amorphous Sb15P46Te8Se31 by ML-r²SCAN with HSE06's shift (remark: a learned potential made the glass; this method failed a lab check) => predicted optical gap E_opt from Tauc extrapolation 1.00 eV
amorphous (ZnO)0.953(Na2O)0.047 by ML-r²SCAN with HSE06's shift (remark: a learned potential made the glass; this method failed a lab check) => predicted optical gap E_opt from Tauc extrapolation 2.13 eV
amorphous (Ta2O5)0.687(GeO2)0.261(Nb2O5)0.052 by ML-r²SCAN with HSE06's shift (remark: a learned potential made the glass; this method failed a lab check) => predicted optical gap E_opt from Tauc extrapolation 4.65 eV
amorphous (Y2O3)0.709(ZrO2)0.222(SiO2)0.068 by ML-r²SCAN with HSE06's shift (remark: a learned potential made the glass; this method failed a lab check) => predicted optical gap E_opt from Tauc extrapolation 5.31 eV
amorphous Hf60Sr40 oxynitride with 35% N by ML-r²SCAN with HSE06's shift (remark: a learned potential made the glass; this method failed a lab check) => predicted optical gap E_opt from Tauc extrapolation 3.49 eV
amorphous (SiO2)0.68(WO3)0.21(HfO2)0.11 by ML-r²SCAN with HSE06's shift (remark: a learned potential made the glass; this method failed a lab check) => predicted optical gap E_opt from Tauc extrapolation 4.56 eV
amorphous (SiO2)0.639(Bi2O3)0.265(Y2O3)0.095 by ML-r²SCAN with HSE06's shift (remark: a learned potential made the glass; this method failed a lab check) => predicted optical gap E_opt from Tauc extrapolation 4.17 eV
amorphous (Nb2O5)0.342(TeO2)0.658 by ML-r²SCAN with HSE06's shift (remark: a learned potential made the glass; this method failed a lab check) => predicted optical gap E_opt from Tauc extrapolation 3.67 eV
amorphous (HfO2)0.793(Sc2O3)0.117(SiO2)0.089 by ML-r²SCAN with HSE06's shift (remark: a learned potential made the glass; this method failed a lab check) => predicted optical gap E_opt from Tauc extrapolation 5.55 eV
amorphous YO0.689N0.541 by ML-r²SCAN with HSE06's shift (remark: a learned potential made the glass; this method failed a lab check) => predicted optical gap E_opt from Tauc extrapolation 2.95 eV
amorphous Si52In26Ca15Zn7 oxide by ML-r²SCAN with HSE06's shift (remark: a learned potential made the glass; this method failed a lab check) => predicted optical gap E_opt from Tauc extrapolation 4.27 eV
amorphous (SiO2)0.678(B2O3)0.17(SrO)0.152 by ML-r²SCAN with HSE06's shift (remark: a learned potential made the glass; this method failed a lab check) => predicted optical gap E_opt from Tauc extrapolation 7.04 eV
amorphous Al58Fe28Hf14 oxide by ML-r²SCAN with HSE06's shift (remark: a learned potential made the glass; this method failed a lab check) => predicted optical gap E_opt from Tauc extrapolation 4.34 eV
amorphous Ge29As21Se50 by ML-r²SCAN with HSE06's shift (remark: a learned potential made the glass; this method failed a lab check) => predicted optical gap E_opt from Tauc extrapolation 1.26 eV
amorphous (B2O3)0.923(TiO2)0.077 by ML-r²SCAN with HSE06's shift (remark: a learned potential made the glass; this method failed a lab check) => predicted optical gap E_opt from Tauc extrapolation 5.63 eV
amorphous Si37Sb21S42 by ML-r²SCAN with HSE06's shift (remark: a learned potential made the glass; this method failed a lab check) => predicted optical gap E_opt from Tauc extrapolation 1.36 eV
amorphous (B2O3)0.274(HfO2)0.382(SiO2)0.344 by ML-r²SCAN with HSE06's shift (remark: a learned potential made the glass; this method failed a lab check) => predicted optical gap E_opt from Tauc extrapolation 6.25 eV
amorphous Ta40Zr30P21Ge9 oxide by ML-r²SCAN with HSE06's shift (remark: a learned potential made the glass; this method failed a lab check) => predicted optical gap E_opt from Tauc extrapolation 4.99 eV
amorphous Ta64B25Co11 oxide by ML-r²SCAN with HSE06's shift (remark: a learned potential made the glass; this method failed a lab check) => predicted optical gap E_opt from Tauc extrapolation 4.67 eV
amorphous Mg61Lu24Zr15 oxynitride with 16% N by ML-r²SCAN with HSE06's shift (remark: a learned potential made the glass; this method failed a lab check) => predicted optical gap E_opt from Tauc extrapolation 3.89 eV
amorphous Si0.5Al0.35Ca0.15O1.117N0.372 by ML-r²SCAN with HSE06's shift (remark: a learned potential made the glass; this method failed a lab check) => predicted optical gap E_opt from Tauc extrapolation 5.49 eV
amorphous Ge43Si30Se27 by ML-r²SCAN with HSE06's shift (remark: a learned potential made the glass; this method failed a lab check) => predicted optical gap E_opt from Tauc extrapolation 0.88 eV
amorphous (SnO2)0.591(Al2O3)0.255(Ga2O3)0.087(ZnO)0.067 by ML-r²SCAN with HSE06's shift (remark: a learned potential made the glass; this method failed a lab check) => predicted optical gap E_opt from Tauc extrapolation 3.01 eV
amorphous Zr56Ir25La19 oxide by ML-r²SCAN with HSE06's shift (remark: a learned potential made the glass; this method failed a lab check) => predicted optical gap E_opt from Tauc extrapolation 3.97 eV
amorphous (Nb2O5)0.375(HfO2)0.529(Sc2O3)0.096 by ML-r²SCAN with HSE06's shift (remark: a learned potential made the glass; this method failed a lab check) => predicted optical gap E_opt from Tauc extrapolation 4.33 eV
amorphous In5As33S62 by ML-r²SCAN with HSE06's shift (remark: a learned potential made the glass; this method failed a lab check) => predicted optical gap E_opt from Tauc extrapolation 2.06 eV
amorphous P40S54Te6 by ML-r²SCAN with HSE06's shift (remark: a learned potential made the glass; this method failed a lab check) => predicted optical gap E_opt from Tauc extrapolation 2.08 eV
amorphous Hf50Y25Co25 oxide by ML-r²SCAN with HSE06's shift (remark: a learned potential made the glass; this method failed a lab check) => predicted optical gap E_opt from Tauc extrapolation 4.36 eV
amorphous Ta76Y19Al5 oxide by ML-r²SCAN with HSE06's shift (remark: a learned potential made the glass; this method failed a lab check) => predicted optical gap E_opt from Tauc extrapolation 4.78 eV
amorphous (B2O3)0.266(SiO2)0.392(TiO2)0.342 by ML-r²SCAN with HSE06's shift (remark: a learned potential made the glass; this method failed a lab check) => predicted optical gap E_opt from Tauc extrapolation 4.74 eV
amorphous Sb61Te39 by ML-r²SCAN with HSE06's shift (remark: a learned potential made the glass; this method failed a lab check) => predicted optical gap E_opt from Tauc extrapolation 0.35 eV
amorphous Ge44Te22Se34 by ML-r²SCAN with HSE06's shift (remark: a learned potential made the glass; this method failed a lab check) => predicted optical gap E_opt from Tauc extrapolation 0.70 eV